Surrogate-model predictions

With ML-predicted r²SCAN+rVV10, we obtain for P4/mmm PdHg (110) on Immm Nb3B4 (001) an interfacial work of separation of 3.06 J m⁻².
With ML-predicted r²SCAN+rVV10, we obtain for Pnma CoB (110) on Fd-3m ZrW2 (100) an interfacial work of separation of 5.44 J m⁻².
Calculations on I4/mcm W5Si3 (110) on Cmcm InI (010) with ML-predicted r²SCAN+rVV10 (remark: this method failed a lab check: work of separation) yield an interfacial work of separation of 1.18 J m⁻².
Calculations on Pnma AlO2H (100) on F-43m SiGe (110) with ML-predicted r²SCAN+rVV10 yield an interfacial work of separation of 0.3 J m⁻².
With ML-predicted r²SCAN+rVV10, we obtain for Pm-3m Sc3InN (111) on R-3m PtCoO2 (0001) an interfacial work of separation of 6.08 J m⁻².
Calculations on Pm-3m Ba3SnO (111) on Fm-3m Li2Te (111) with ML-predicted r²SCAN+rVV10 (remark: this method failed a lab check: work of separation) yield an interfacial work of separation of 0.92 J m⁻².
Calculations on Pm-3m TmIn3 (110) on R3m Sb2TeSe2 (0001) with ML-predicted r²SCAN+rVV10 (remark: this method failed a lab check: work of separation) yield an interfacial work of separation of 0.99 J m⁻².
With ML-predicted r²SCAN+rVV10, we obtain for Fm-3m CaF2(110) on Cmc21 Zn2PN3(100) an interfacial work of separation of 0.84 J m⁻².
With ML-predicted r²SCAN+rVV10, we obtain for Cd(0001) on Pt-ended PtCoO2(0001) (delafossite structure) (remark: this method has passed no lab check, and failed one on pairs that react) an interfacial work of separation of 3.38 J m⁻².
With ML-predicted r²SCAN+rVV10, we obtain for R3m ZrCl2 (0001) on P42/mnm GeO2 (100) an interfacial work of separation of 0.39 J m⁻².
Calculations on P63/mmc Ta4AlC3 (0001) on Fm-3m SrS (100) with ML-predicted r²SCAN+rVV10 (remark: this method failed a lab check: work of separation) yield an interfacial work of separation of 1.08 J m⁻².
Calculations on the interface between RuAl (110) and RuSi (110) with ML-predicted r²SCAN+rVV10 (remark: this method has passed no lab check, and failed one on pairs that react) yield an interfacial work of separation of 4.42 J m⁻².